Estimates from a network trained on simulations for real and hypothetical materials.

amorphous gallium-germanium-arsenic-tellurium-selenium (8 at.% Ga, 21 at.% Ge, 19 at.% As, 17 at.% Te and 35 at.% Se)
functional: ML-r2SCAN+D3
remark: a learned potential made the glass
estimated gap without tail states: 1.34 eV

a-Si30Sc4.9O60.5N4.6
functional: ML-r²SCAN
remark: a learned potential made the glass
estimated gap with tail states: 3.88 eV

amorphous titanium-arsenic-tellurium-selenium (4 at.% Ti, 30 at.% As, 54 at.% Te and 12 at.% Se)
functional: ML-r2SCAN+D3
remark: a learned potential made the glass
estimated gap without tail states: 1.05 eV

a-Al-Y-Ge-O (cation ratio Al:Y:Ge = 44:40:16)
functional: ML-r²SCAN
remark: a learned potential made the glass
estimated gap with tail states: 4.10 eV

amorphous germanium-antimony-tellurium-sulfur (9 at.% Ge, 14 at.% Sb, 23 at.% Te and 54 at.% S)
functional: ML-HSE06
remark: a learned potential made the glass
estimated gap without tail states: 1.84 eV

a-Si31.2Al3.9O58.4N6.5
functional: ML-HSE06
remark: a learned potential made the glass
estimated gap with tail states: 5.38 eV

amorphous gallium-germanium-silicon-arsenic (33 at.% Ga, 30 at.% Ge, 24 at.% Si and 13 at.% As)
functional: ML-r2SCAN+D3
remark: a learned potential made the glass
estimated gap without tail states: 1.60 eV

amorphous lead-antimony-selenium-sulfur (31 at.% Pb, 13 at.% Sb, 24 at.% Se and 32 at.% S)
functional: ML-r2SCAN+D3
remark: a learned potential made the glass
estimated gap without tail states: 1.55 eV

amorphous Si82Al11Sc7 oxynitride with 26% N
functional: ML-r²SCAN
remark: a learned potential made the glass
estimated gap with tail states: 3.36 eV

amorphous germanium-arsenic-tellurium-selenium (5 at.% Ge, 6 at.% As, 66 at.% Te and 23 at.% Se)
functional: ML-HSE06
remark: a learned potential made the glass
estimated gap without tail states: 1.34 eV

a-Si-Al-Y-O (cation ratio Si:Al:Y = 70:26:4)
functional: ML-HSE06
remark: a learned potential made the glass
estimated gap with tail states: 5.94 eV

a-Y-Si-Al-O (cation ratio Y:Si:Al = 49:36:15)
functional: ML-r²SCAN
remark: a learned potential made the glass
estimated gap with tail states: 4.55 eV

amorphous gallium-lanthanum-germanium-selenium (8 at.% Ga, 3 at.% La, 29 at.% Ge and 60 at.% Se)
functional: ML-HSE06
remark: a learned potential made the glass
estimated gap without tail states: 2.22 eV

a-Si24.8Al7Y3.5Ti3.5O39.2N22
functional: ML-HSE06
remark: a learned potential made the glass
estimated gap with tail states: 3.40 eV

amorphous germanium-silicon-sulfur (26 at.% Ge, 12 at.% Si and 62 at.% S)
functional: ML-HSE06
remark: a learned potential made the glass
estimated gap without tail states: 2.95 eV

amorphous germanium-silicon-selenium-sulfur (10 at.% Ge, 23 at.% Si, 53 at.% Se and 14 at.% S)
functional: ML-r2SCAN+D3
remark: a learned potential made the glass
estimated gap without tail states: 2.15 eV